Estimates, from a fitted model

ML-estimated lattice constant c [ångströms]:
Zr2Pt2SnSi (I-42d, No. 122) is 9.92
Cd0.9672Bi0.0416S0.0496Se0.9416 (P63mc, No. 186) is 9.65
FeNiSn2O6 (I4/m, No. 87) is 9.89
AgNi0.4Al0.1Co0.4Cu0.1O2 (R-3m, No. 166) is 26.53
Mn3SiS (I4/mcm) is 6.63
Zr2As (P-62m, No. 189) is 4.489
GdRu0.288Ni0.432Bi1.91 (P4/nmm) is 8.58
Ba3ZnIrO6 (R-3c, No. 167) is 11.76
Sm2O2(CH2) (P-3m1) is 7.59
Nb0.94Se0.06As (I41md, No. 109) is 10.96
Nd2Pd0.93Mg2.07 (P4/mbm, No. 127) is 4.705
Cl3MgNa (P63/mmc, No. 194) is 13.75
ErAs2Zn2 (P-3m1, No. 164) is 6.72
AlZn10As8Rh18 (P4/mbm, No. 127) is 4.563
N0.7Nb0.3 (P63/mmc, No. 194) is 8.06
Sr0.4Ca0.6Fe2As2 (I4/mmm, No. 139) is 13.15